Note: every value here is a machine-learned estimate of the named method's result; none was calculated or measured. Some random noise has been added.

At the ML-r2SCAN+rVV10 level, the relaxed work of separation for Re(0001) in contact with TiO2(101) (rutile structure) across an interface containing 1.2e15 atoms/cm² of F (remark: this method failed a lab check: a work of adhesion's change between two substrates) is about 0.83 J/m².
The ML-r2SCAN+rVV10 functional places the relaxed work of adhesion for the interface between Ag(111) and ReB2(11-20) (rhenium diboride structure) containing 4.0e14 atoms/cm² of F (remark: this method has passed no lab check, and failed one on pairs that react) at about 1.5 J/m2.
Using ML-HSE06, we find that the defect binding energy (pair and separate parts all uncharged, positive means bound) for a pair of adjacent defects in ZnTe (F-43m) comprising an interstitial Nb atom and the Cl_Te substitutional defect is 0.3 eV.
Evaluating the binding energy (neutral pair relative to its separate neutral parts, positive if bound) for the Mo_Ga substitutional defect immediately neighbouring the Ga monovacancy in zinc-blende GaP with ML-HSE06 gives 0.9 eV.
Next is the Sb(0001)/rock salt-type KCl(001) boundary decorated with 0.42 ML of H (remark: this method failed a lab check: a work of adhesion's change between two substrates), where ML-r2SCAN+rVV10 puts the interfacial work of separation at about 0.3 J/m².
Using ML-HSE06, we find that the neutral-pair binding energy (positive when the pair is more stable than its separate neutral parts) for an interstitial Ni atom and substitutional Ga on the Si site side by side in 3C-SiC is 2.66 eV.
If ML-r2SCAN is used for the Cu_i defect at an interface site in the In/Si(111) stack (remark: an idealized interface), the resulting best-site segregation energy is about -1.1 eV.
Method: ML-HSE06; property: defect-defect binding energy; structure: the nearest-neighbour configuration of Hf at an interstitial site and the Ru interstitial in InP (F-43m) (remark: all defects neutral); value: 2.09 eV.
For β-gallia-type Ga2O3(010) coated with Cu(111), with O impurities at 1.1e15 cm⁻² at the boundary (remark: not checked against measurements), we find the ML-r2SCAN relaxed separation work (lower of the values for leaving the impurity on the film or on the substrate) to be about 1.03 J/m².
According to ML-HSE06, the pair dissociation energy (energy needed to split the neutral pair into isolated neutral defects) for a complex of a single Mn interstitial and a single H atom replacing N at nearest-neighbour separation in GaN (P63mc) equals 3.61 eV.
For a pair of adjacent defects in bulk 2H-MoS2 comprising one Mo atom in an interstitial position and one Ag atom in an interstitial position, the neutral binding energy (referenced to the two isolated neutral defects, positive if pairing is favoured) at the ML-HSE06 level of theory is 0.1 eV.
Going by ML-HSE06, the neutral-pair binding energy for one Al atom in an interstitial position and one Fe atom in an interstitial position side by side in AlN (P63mc) should be 0.4 eV.
The ML-r2SCAN+rVV10 interfacial work of separation (both surfaces relaxed, impurity retained by the one that binds it more strongly) for CuAu(101) bonded to SiC(11-20) (4H structure) with 1.9 O atoms per square nanometre in between (remark: this method failed its lab check) is 2.6 J/m2.
Within ML-r2SCAN, the dopant segregation energy (positive if the dopant prefers the semiconductor interior to every interface site) for the YSi/Ge(001) interface with S occupying one Ge site (remark: an idealized interface) comes to -3.32 eV.
Modelling Si2N2O containing a vacancy left by a missing N atom and the Au interstitial as nearest neighbours with ML-HSE06, one finds that the binding energy (cost of moving the two defects far apart, all species neutral) is 4.1 eV.
The value we adopt for the ML-r2SCAN relaxed work of separation (impurity left on the energetically preferred surface) of an interface holding 2.0e14 atoms/cm² of O between Ag(001) and fluorite-type CdF2(111) (remark: not checked against measurements) is about 0.87 J/m2.
With the ML-HSE06 functional, the binding energy of the added interstitial for the defect in silicon made by adding the Li_i defect to the As2V cluster (remark: all defects neutral) works out to 1.9 eV.
Our ML-r2SCAN estimate of the segregation energy (energy change on moving the dopant from inside the semiconductor to its most stable interface site) for the Sn_Si substitutional defect at the buried interface of Rh (fcc)-covered Si(001) (remark: an idealized interface) is -0.33 eV.
